{"compound": "B-terminated W₂B(001) covered by Bi(0001)", "method": "ML-r2SCAN+rVV10", "remark": "this method failed a lab check", "interface separation energy [J m⁻²]": 1.04}
{"compound": "Fe8Co3Ga", "space_group": "P4/mmm", "system": "(100) surface", "method": "ML-r2SCAN", "E_surf [J m⁻²]": 2.43}
{"compound": "Ba4Pd3In", "space_group": "Pmm2", "method": "ML-r2SCAN", "enthalpy of formation [eV/atom]": -0.55}
{"compound": "yttrium pentaphosphide (YP₅)", "space_group": "P2₁/m", "system": "S_{P}, in the growth that favours it most", "method": "ML-r2SCAN with HSE06 band edges", "remark": "further charges may be stable", "formation energy (E_F = E_g/2) [eV]": 1.08}
{"compound": "triphosphorus pentanitride (P₃N₅)", "space_group": "Pnnm", "system": "(130)-oriented surface", "method": "ML-r2SCAN", "E_surf [J m⁻²]": 1.01}
{"compound": "Co6H4BO2Cl", "space_group": "C2/c", "method": "ML-HSE06", "estimated VBM–CBM gap [eV]": 1.78}
{"compound": "magnesium tungstate (MgWO₄)", "space_group": "P2/c", "system": "V_{O}×, O-rich", "method": "ML-r2SCAN+U", "E_form [eV]": 5.62}
{"compound": "Sc₃SbS₂", "space_group": "C2/c", "system": "(131)-oriented surface", "method": "ML-PBEsol", "E_surf [J m⁻²]": 0.59}
{"compound": "amorphous Ti₀.₆Ta₀.₄S₁.₈₉N₀.₂₁ on a GaN substrate", "method": "ML-r2SCAN with hybrid band edges", "remark": "a learned potential made the glass; this method failed a lab check", "conduction-band edge of Ti₀.₆Ta₀.₄S₁.₈₉N₀.₂₁ above that of GaN [eV]": 0.62}
{"compound": "Ba₂CaAsP", "space_group": "I4̄m2", "method": "ML-r2SCAN+rVV10", "remark": "without LO-TO splitting", "ω_max(Γ) [cm⁻¹]": 263}
{"compound": "amorphous Si45Mg27B28 oxide", "method": "ML-r2SCAN with HSE06's shift", "remark": "a learned potential made the glass; this method failed a lab check", "estimated Tauc gap [eV]": 6.69}
{"compound": "Ca₆Mg₇N₁₄", "space_group": "P1̄", "system": "(122̄)-oriented surface", "method": "ML-r2SCAN", "E_surf [J m⁻²]": 0.87}
{"compound": "ZrVNi₄", "space_group": "P2₁", "method": "ML-r2SCAN", "modulus of rigidity (G) [GPa]": 78}
{"compound": "amorphous SiO2/HfO2 with an oxide layer of 75% Ho and 25% Ti", "method": "ML-r2SCAN", "remark": "a learned potential made the glass; this method failed a lab check; the HfO2 is largely crystalline", "V_t shift [V]": -0.246}
{"compound": "Ni3Au2", "space_group": "R-3m", "method": "ML-r2SCAN", "bulk modulus [GPa]": 168}
{"compound": "LaMgAs₄Os₂Ru₂", "space_group": "P3m1", "method": "ML-r2SCAN", "resistivity ρ at 300 K [μΩ cm]": 64}
{"compound": "Sr₂VO₃(AsO₄)", "space_group": "Cm", "method": "ML-HSE06", "estimated VBM–CBM gap [eV]": 5.16}
{"compound": "Cs2Na4Pa3Br12Cl6", "space_group": "R3", "method": "ML-r2SCAN+rVV10", "hole effective mass [m0]": 48}
{"compound": "β-Al₁.₅In₀.₅O₃/β-AlIn₀.₂₅Ga₀.₇₅O₃ heterojunction grown on β-Al₀.₂₅Ga₁.₇₅O₃(2̄01)", "method": "an ML model of a dielectric-dependent hybrid+SOC", "remark": "this method failed a lab check", "valence-band edge of β-Al₁.₅In₀.₅O₃ above that of β-AlIn₀.₂₅Ga₀.₇₅O₃ [eV]": 0.02}
{"compound": "amorphous 55La₂O₃-23.3HfO₂-21.7SiO₂ (mol%)", "method": "ML-r2SCAN", "remark": "a learned potential made the glass", "total dielectric constant (electronic + ionic)": 22.1}
{"compound": "Cs₂NpPu₂Se₆", "space_group": "C2/m", "method": "ML-HSE06", "estimated VBM–CBM gap [eV]": 1.65}
{"compound": "Rh(111) on TaN(110) (rock salt structure)", "method": "ML-r2SCAN+rVV10", "remark": "this method failed a lab check", "interface separation energy [J m⁻²]": 4.85}
{"compound": "Cd8Te7Se", "space_group": "F-43m", "system": "Cd migration by the interstitial mechanism, charge: 2, path: the easiest", "method": "ML-r2SCAN+rVV10 on a learned potential's paths", "migration barrier [eV]": 0.53}
{"compound": "SrPd₄SbMg₂", "space_group": "P4/mmm", "method": "ML-r2SCAN", "estimated VBM–CBM gap [eV]": 0.00}